Surrogate-model predictions

ML-predicted HSE06 run on diamond, H_i interstitial beside In in place of one C atom (remark: shallow levels aren't counted) finished: transition level below conduction band (-1/-2) = 0.31 eV
ML-HSE06 run on wurtzite AlN, Ag on the Al sublattice adjacent to the Mn-on-Al substitution finished: binding energy for all-neutral constituents = 1.19 eV
ML-predicted HSE06 run on zinc-blende InP, P on In's site next to Y on In's site finished: fixed-charge binding energy (q = 0) = 0.25 eV
ML-HSE06 run on quartz (SiO2) (P3221), substitutional Ca on the Si site and a single Sn atom replacing Si side by side finished: binding energy (Fermi level at mid-gap) = 0.02 eV
surrogate HSE06 run on tetragonal SrTiO3, P on the Sr sublattice and Fe occupying one Ti site side by side (remark: shallow levels aren't counted) finished: +2/0 level below the conduction band minimum = 1.45 eV
ML-predicted r2SCAN run on SiC (P63mc), migration of interstitial Ti, 4H, charge 0 finished: rate-limiting migration barrier = 2.7 eV
estimated HSE06 run on Al2O3 (R-3c), +2 state of mobile interstitial He, corundum finished: migration barrier = 2.88 eV
ML-HSE06 run on monoclinic HfO2, W_Hf-Cu_i complex finished: binding energy for W_Hf(-1) + Cu_i(-1) + e⁻ → W_Hf–Cu_i(-3) = 1.01 eV
ML-HSE06 run on β-Ga2O3, nearest-neighbour configuration of Te occupying one O site and a single Ge atom replacing Ga finished: binding energy for all-neutral constituents = 0.01 eV
ML-predicted HSE06 run on bulk 2H-WS2, Mg_W-N_S pair finished: reaction energy gain for Mg_W(-2) + N_S(-1) → Mg_W–N_S(-3) = -0.64 eV
estimated HSE06 run on zinc-blende AlAs (F-43m), nearest-neighbour pair of a single Nb atom replacing Al and the I_As substitutional defect finished: binding energy for I_As(0) + Nb_Al(0) → I_As–Nb_Al(0) = 1.08 eV
ML-HSE06 run on hexagonal GeO2, tantalum atom occupying a germanium site next to a Ge_i interstitial finished: defect-pair binding energy for Ta_Ge(0) + Ge_i(0) → Ta_Ge–Ge_i(0) = 1.22 eV
ML-predicted HSE06 run on zinc-blende ZnS, Hf on Zn's site next to interstitial O finished: energy lowering upon pairing, Hf_Zn(0) + O_i(-2) → Hf_Zn–O_i(-2) = 0.7 eV
ML-estimated r2SCAN run on GaAs, Mn_i in the +3 charge state, zinc-blende finished: migration barrier = 0.96 eV
estimated HSE06 run on bixbyite In2O3 (Ia-3), Te on O's site next to a vacancy of In finished: binding energy for Te_O(+1) + v_In(0) → Te_O–v_In(+1) = 5.39 eV
ML-predicted HSE06 run on zinc-blende GaP, Hf(i) carrying total charge +1 finished: activation energy for migration = 2.06 eV